Surrogate-model predictions

## sinoite (Si2N2O), defect pair of chromium in an interstitial position and a substitutional potassium impurity at the silicon site
ML-estimated hybrid DFT (HSE06) results
binding energy (positive if they attract) (between neutral defects): 4.99 eV

## HfO2 (Pca21), defect pair of nickel in an interstitial position and a substitutional fluorine impurity at the oxygen site
ML-estimated hybrid DFT (HSE06) results
remark: shallow levels aren't counted
transition level above valence band (+2/+1): 2.98 eV

## zinc-blende BAs, defect pair of nitrogen in an interstitial position and a substitutional nitrogen impurity at the arsenic site
surrogate hybrid DFT (HSE06) results
binding energy (positive if they attract) (N_As(0) + N_i(0) → N_As–N_i(0)): 1.41 eV

## GaN, defect pair of carbon in an interstitial position and a substitutional carbon impurity at the nitrogen site
ML-estimated hybrid DFT (HSE06) results
remark: shallow levels aren't counted
transition level above valence band (+1/0): 2.44 eV

## diamond-cubic C (Fd-3m), diffusion of the Ti_C-V_C complex, -2 charge state
ML-DFT (r2SCAN) results
migration barrier: 7.83 eV

## AlN, defect pair of an aluminum vacancy and a substitutional lutetium impurity at the aluminum site
surrogate hybrid DFT (HSE06) results
binding energy (positive if they attract) (Lu_Al(0) + v_Al(-2) → Lu_Al–v_Al(-2)): 0.58 eV

## m-ZrO2, defect pair of a substitutional niobium impurity at the zirconium site and a substitutional magnesium impurity at the zirconium site
surrogate hybrid DFT (HSE06) results
remark: shallow levels aren't counted
transition level above valence band (+2/+1): 0.51 eV

## InP, defect pair of an indium vacancy and a substitutional carbon impurity at the indium site
ML-predicted hybrid DFT (HSE06) results
binding energy (positive if they attract) (C_In(+1) + v_In(-1) → C_In–v_In(0)): 0.96 eV

## Si, defect pair of fluorine in an interstitial position and copper in an interstitial position
ML-estimated hybrid DFT (HSE06) results
binding energy (positive if they attract) (between neutral defects): 1.43 eV

## rutile TiO2 (P42/mnm), interstitial chromium diffusion, +2 charge state
ML-DFT (r2SCAN) results
migration barrier: 1.43 eV

## β-Ga2O3 (C2/m), Al on Ga's site next to Na on Ga's site
estimated hybrid DFT (HSE06) results
binding energy (positive if they attract) (Al_Ga(0) + Na_Ga(+1) → Al_Ga–Na_Ga(+1)): 0.15 eV

## GaAs, defect pair of chlorine in an interstitial position and a substitutional silicon impurity at the gallium site
surrogate hybrid DFT (HSE06) results
binding energy (positive if they attract) (Fermi level at the conduction band's bottom): 0.62 eV

## HfZrO4 (Pc), P on O's site next to a vacancy of O, an ordered alloy
ML-estimated hybrid DFT (HSE06) results
remark: shallow levels aren't counted
transition level above valence band (+3/+1): 2.38 eV

## molybdenite (MoS2) (P63/mmc), defect pair of a substitutional indium impurity at the molybdenum site and a substitutional barium impurity at the molybdenum site
ML-estimated hybrid DFT (HSE06) results
binding energy (positive if they attract) (Ba_Mo(-1) + In_Mo(-1) → Ba_Mo–In_Mo(-2)): 0.52 eV

## zircon-type HfSiO4, defect pair of beryllium in an interstitial position and a substitutional gallium impurity at the hafnium site
ML-hybrid DFT (HSE06) results
remark: shallow levels aren't counted
transition level above valence band (+1/-1): 5.21 eV

## C54 TiSi2 (Fddd), diffusion of the Mg_Si-V_Si complex
ML-DFT (r2SCAN) results
migration barrier: 1.17 eV

## 2H-WS2 (P63/mmc), Fe on W's site next to Zn on W's site
surrogate hybrid DFT (HSE06) results
binding energy (positive if they attract) (Fe_W(0) + Zn_W(-3) → Fe_W–Zn_W(-3)): 0.04 eV

## bixbyite In2O3 (Ia-3), defect pair of an indium vacancy and a substitutional gallium impurity at the indium site
ML-hybrid DFT (HSE06) results
remark: shallow levels aren't counted
transition level above valence band (0/-3): 2.16 eV

## 4H-SiC, defect pair of a carbon vacancy and a substitutional gold impurity at the carbon site
surrogate hybrid DFT (HSE06) results
binding energy (positive if they attract) (between neutral defects): 3.19 eV

## ZrSiO4 (I41/amd), Sb on Zr's site next to Y on Zr's site
ML-estimated hybrid DFT (HSE06) results
remark: shallow levels aren't counted
transition level above valence band (0/-2): 4.49 eV

## tetragonal SnO (P4/nmm), interstitial nitrogen diffusion, +1 charge state
estimated hybrid DFT (HSE06) results
migration barrier: 1.46 eV

## zinc-blende SiGe, defect pair of chromium in an interstitial position and a substitutional antimony impurity at the germanium site, an ordered alloy
ML-predicted hybrid DFT (HSE06) results
binding energy (positive if they attract) (Sb_Ge(+1) + Cr_i(0) → Sb_Ge–Cr_i(+1)): 0.16 eV

## α-quartz SiO2, defect pair of a substitutional germanium impurity at the silicon site and a substitutional beryllium impurity at the silicon site
ML-estimated hybrid DFT (HSE06) results
remark: shallow levels aren't counted
transition level above valence band (0/-1): 2.15 eV

## ZnTe (F-43m), Be on Zn's site next to Ti on Zn's site
ML-estimated hybrid DFT (HSE06) results
binding energy (positive if they attract) (Be_Zn(0) + Ti_Zn(+1) → Be_Zn–Ti_Zn(+1)): 0.09 eV

## 2H-WSe2 (P63/mmc), Ga on W's site next to Ta on W's site
surrogate hybrid DFT (HSE06) results
binding energy (positive if they attract) (Fermi level at mid-gap): -0.58 eV

## alpha-Al2O3 (R-3c), Fe on Al's site next to Zn on Al's site
ML-hybrid DFT (HSE06) results
remark: shallow levels aren't counted
transition level above valence band (0/-1): 1.67 eV

## fluorite-type CaF2 (Fm-3m), interstitial tellurium diffusion, +6 charge state
ML-DFT (r2SCAN) results
migration barrier: 3.19 eV

## cubic Sc2O3, defect pair of a substitutional indium impurity at the scandium site and a substitutional boron impurity at the scandium site
estimated hybrid DFT (HSE06) results
binding energy (positive if they attract) (B_Sc(-1) + In_Sc(-2) → B_Sc–In_Sc(-3)): 0.55 eV

## α-quartz GeO2, defect pair of a substitutional magnesium impurity at the germanium site and a substitutional beryllium impurity at the germanium site
ML-predicted hybrid DFT (HSE06) results
remark: shallow levels aren't counted
transition level below conduction band (-3/-4): 0.78 eV

## GaSb, diffusion of the Sc_Ga-V_Ga complex, -3 charge state
estimated DFT (r2SCAN) results
migration barrier: 1.9 eV

## hexagonal La2O3 (P-3m1), defect pair of a substitutional carbon impurity at the oxygen site and a substitutional carbon impurity at the lanthanum site
surrogate hybrid DFT (HSE06) results
binding energy (positive if they attract) (between neutral defects): 4.37 eV

## wurtzite ZnO (P63mc), C on O's site next to Si on Zn's site
ML-estimated hybrid DFT (HSE06) results
binding energy (positive if they attract) (Fermi level at mid-gap): 0.95 eV